# Approximate values from a learned model for known or invented materials

Q: What does ML-r2SCAN give for AgCu$_{2}$Zn$_{6}$ (C2/m, #12)?
A: The E$_{form}$ is 0.0 eV atom⁻¹.

Task: estimate the ML-r2SCAN+rVV10 result for Bi$_{5}$La$_{4}$SeTe$_{2}$ (C2/m, #12).
Answer: E$_{form}$ -1.3 eV atom⁻¹

Task: estimate the ML-r2SCAN result for Ga$_{4}$Mg$_{3}$Pt$_{8}$Zn$_{3}$ (C2, #5).
Answer: E$_{form}$ -0.7 eV atom⁻¹

Q: What does ML-HSE06 give for Sr5O4Te (I-4)?
A: The E$_{form}$ is -2.5 eV atom⁻¹.

Task: estimate the ML-r2SCAN result for Ge$_{4}$Ni$_{3}$RhY$_{2}$ (P$\bar{4}$m2, #115).
Answer: E$_{form}$ -0.8 eV atom⁻¹

Q: What does ML-r2SCAN+rVV10 give for CdGeInO (R3m, #160)?
A: The E$_{form}$ is -0.6 eV atom⁻¹.

Task: estimate the ML-r2SCAN+rVV10 result for Hf7N8 (C2/m).
Answer: E$_{form}$ -2.0 eV atom⁻¹

Task: estimate the ML-r2SCAN result for AgBaSrZn (F$\bar{4}$3m, #216).
Answer: E$_{form}$ -0.2 eV atom⁻¹